Estimated by a model fitted to DFT

Crystal	Symmetry	Case	Functional	Migration barrier [eV]
gallium(III) oxide	C2/m, no. 12	migration of the Nb_Ga–V_Ga pair, β-phase, 1- charge state	estimated HSE06	2.75
zinc oxide	P6_3mc, no. 186	argon interstitial migration, wurtzite, neutral charge state	ML-r²SCAN	0.7